Compound  Method  Remark  Result
SrGeO3/Sr0.5Pb0.5Hf0.75Ti0.25O3 heterostructure, strained to LSAT (001)  an ML model of a dielectric-dependent hybrid + SOC  this method failed a lab check  valence band offset of SrGeO3 with respect to Sr0.5Pb0.5Hf0.75Ti0.25O3 -1.1 eV
β-(InxGa1−x)2O3 (x = 0.25)/β-AlInxGa1−xO3 (x = 0.5) heterostructure, strained to β-In2O3 (−201)  an ML model of a dielectric-dependent hybrid + SOC  this method failed a lab check  valence band offset of β-In0.5Ga1.5O3 with respect to β-AlIn0.5Ga0.5O3 0.1 eV
β-Al0.75In0.5Ga0.75O3/β-Ga2O3 heterostructure, strained to β-Al0.75Ga1.25O3 (−201)  an ML model of a dielectric-dependent hybrid + SOC  this method failed a lab check  valence band offset of β-Al0.75In0.5Ga0.75O3 with respect to β-Ga2O3 0.4 eV
KNbO3/LaxBi1−xGaO3 (x = 0.5) heterostructure, strained to SrSnO3 (001)  an ML model of a dielectric-dependent hybrid + SOC  this method failed a lab check  valence band offset of KNbO3 with respect to La0.5Bi0.5GaO3 -0.4 eV
BaHfxTi1−xO3 (x = 0.75)/YInO3 heterostructure, strained to BaTiO3 (001)  an ML model of a dielectric-dependent hybrid + SOC  this method failed a lab check  valence band offset of BaHf0.75Ti0.25O3 with respect to YInO3 -0.3 eV
SrxPb1−xTiO3 (x = 0.5)/SrTiO3 heterostructure, strained to GdScO3 (001)  an ML model of a dielectric-dependent hybrid + SOC  this method failed a lab check  valence band offset of Sr0.5Pb0.5TiO3 with respect to SrTiO3 0.7 eV
AgNbO3/AgTaO3 heterostructure, strained to SrTiO3 (001)  an ML model of a dielectric-dependent hybrid + SOC  this method failed a lab check  valence band offset of AgNbO3 with respect to AgTaO3 0.3 eV
β-Al0.75In0.25GaO3/β-Al0.25In0.5Ga1.25O3 on β-Ga2O3(001)  an ML model of a dielectric-dependent hybrid + SOC  this method failed a lab check  valence band offset of β-Al0.75In0.25GaO3 with respect to β-Al0.25In0.5Ga1.25O3 -0.2 eV